Estimates, from a fitted model

For each compound: ML-estimated room-temperature thermal conductivity [W/(m K)]; ML-estimated modulus of compression [GPa]; ML-estimated shear modulus [GPa]; ML-estimated volume per atom V₀ [Å³]; ML-estimated hardness [gigapascals]
Zr5CuSb2 = 9.0 114 64 21.1 6.3
K3SbBi2Br12 = 0.308 13.2 6.0 35.1 0.445
Cu3NbS3.76Se0.24 = 3.37 43.8 25.7 20.4 3.41
Zr1.12Ir0.98As0.09Sb0.81 = 6.5 163 72 20.0 8.2
Sr1.004Mg0.982Ni0.0009Fe0.0101Mn0.003C2O6 = 3.71 88 41.4 11.24 3.71
Cu4Fe2Na (R-3m) = 28.8 86 35.2 14.25 3.52
Zn3Si2Te6 (P-31c) = 1.90 31.3 15.7 28.8 1.91
PrHoIr3O9 = 4.27 193 69 12.20 10.6
Cu0.9Co2.1O4 = 8.1 173 52 9.48 8.8
Cd0.91Zn0.09Te (F-43m) = 2.80 42.0 14.8 32.8 0.73
CuGeS2 = 3.15 73 32.3 19.23 3.90
MgBi2GeO6 = 1.97 86 43.6 13.57 5.5
Sm3Sc5O12 = 3.43 173 87 12.61 10.5
LiAl5Se8 = 2.40 37.7 19.5 24.0 3.03
NaTa3(SeO6)2 = 1.92 67 39.7 14.20 5.5
SrBe2Sb2 = 6.7 54 32.0 23.3 4.10